Estimates, from a fitted model

For each compound: ML-estimated modulus of compression [GPa]; ML-estimated melting point [kelvin]; ML-estimated volume per atom [Å³]; ML-estimated Debye temperature [kelvin]
CeSiS4 (I41/amd): 56 1565 23.2 297
HgSe3As: 29.8 720 25.9 155
Al$_3$Mo$_7$: 217 2148 15.17 521
Zn5Mg6Ga: 54 821 18.20 337
Ba$_3$Ir$_2$O$_9$: 78 1488 14.70 259
Sr$_{22}$Au$_9$: 23.0 963 38.9 137
KOs2Sb2: 53 1538 23.8 194
K$_{1.46}$Na$_{0.54}$MgC$_2$O$_6$: 55 1030 12.10 460
SrReO$_3$: 176 2198 12.38 429
Li$_{2.96}$Ag$_{0.04}$As: 31.4 1315 16.00 454
TiB$_{12}$: 229 2200 7.54 1082
AlH$_9$C$_3$: 8.4 304 10.14 328
Sr$_2$BaCu$_2$(BiO$_4$)$_2$: 74 1485 15.07 316
Re0.14Mo0.86B2: 299 2412 8.82 742
Nb$_{0.14}$Mo$_{0.86}$B$_2$ (No. 191): 286 2645 8.62 763
CsN10: 14.4 411 16.38 191
Na11O3: 15.2 685 26.5 246